Estimates, from a fitted model

For each compound: ML-estimated lattice constant a [Angstrom]; ML-estimated enthalpy of formation [eV/atom]; ML-estimated average atomic volume [Å³]; ML-estimated room-temperature thermal conductivity [W/(m K)]
tetragonal Co29Ga10Pr3Ge4 (P4/nmm, #129): 8.30 -0.31 13.3 6.6
tetragonal Lu0.96Pr0.04Ni4P2 (P42/mnm, #136): 7.56 -0.84 12.8 11.5
cubic CeGe12Rh4 (Im-3, #204): 8.69 -0.43 17.5 3.95
tetragonal Cu0.8536Fe0.0264Ag0.1InTe2 (I-42d, #122): 6.283 -0.32 30 2.44
HgSe0.86S0.14 (F-43m): 6.74 -0.21 27 0.75
Mo4.6Re0.4Si3 (I4/mcm): 10.05 -0.38 14.2 13.2
TiCrB1.6Si0.4Ir2 (P-62m): 8.12 -0.68 11.8 6.2
tetragonal PtZrSi3 (I4mm, #107): 3.946 -0.73 15.9 16.8
hexagonal PdAuTi (P-62m, #189): 3.587 -0.54 15.9 16.5
tetragonal Sr2GeO2H2 (I4/mmm, #139): 4.882 -1.74 16.2 1.85
hexagonal Ce5K (P6/mmm, #191): 6.67 0.03 41 8.5
tetragonal BiMgLa2 (P4/nmm, #129): 4.623 -0.69 32 4.46
tetragonal F12Mg3Sc2 (P4/mbm, #127): 6.284 -4.04 12.6 6.0
tetragonal Rb0.06Zn1.94SiS4 (I-42m, #121): 6.79 -0.98 21 2.67
tetragonal Pt2Sn2Ho (I4/mmm, #139): 4.503 -0.89 21 20.1
hexagonal Ce3Ag0.81Sn0.7Ti0.3S7 (P63, #173): 11.24 -1.81 23 0.88
tetragonal Al8Ca4Sc (I4/mmm, #139): 8.74 -0.38 22 26.2
tetragonal Pb0.29Bi0.71Ti0.5Co0.5O3 (P4mm, #99): 4.424 -1.88 12.8 1.33
tetragonal Ca8Si3Sb5 (I4/mmm, #139): 6.95 -0.84 28 1.67
cubic TbRb3F6 (Fm-3m, #225): 8.85 -3.51 21 1.37
hexagonal Ni1.8Co0.2P (P-62m, #189): 7.28 -0.53 11.2 10.8
tetragonal CoPrC2 (P41, #76): 4.059 -0.32 13.3 5.9
Lu0.6Nd0.4PO4 (I41/amd): 7.17 -3.38 12.1 6.0
cubic PdMo3Zr2 (Fd-3m, #227): 6.72 -0.28 17.6 21.8